Approximate values: calculated results with some random noise added.

Entry for a-Ti<sub>0.50</sub>(Si,Ge)0.50/Si<sub>0.5</sub>Ge<sub>0.5</sub> contact sample #2 with Si-site Ga (plane 2, site #2, neighbors 1 × Ti, 2 × Ge, 2 × Si): approximate HSE06 (VASP, unrelaxed, k points: 2) segregation energy relative to the bulk = about -1.0 eV.
The approximate r2SCAN (Ansatz, on VASP's structure, force limit: 0.01) data give the segregation energy relative to the bulk for S_Si at the a-Ti<sub>0.50</sub>Si<sub>0.50</sub>/Si contact (sample 11, plane 2, site 3, neighbours: 3 Ti, 3 Si) as -2.5 eV.
We report the approximate r2SCAN (VASP, relaxed) segregation energy relative to the bulk for the Sb-on-Si defect in atomic layer 4 (site 2, next to 4 Si atoms) of the Si/amorphous Hf<sub>0.50</sub>Si<sub>0.50</sub> junction, sample 1 as -0.71 eV.
The table lists the approximate r2SCAN (VASP, relaxed, force limit: 0.01) segregation energy relative to the bulk for sample 3 of the Si/amorphous Ni<sub>0.50</sub>Si<sub>0.50</sub> junction with Si replaced by Ga at site 10 of the film (neighbour shell of 7 Ni and 2 Si) as about -0.66 eV.
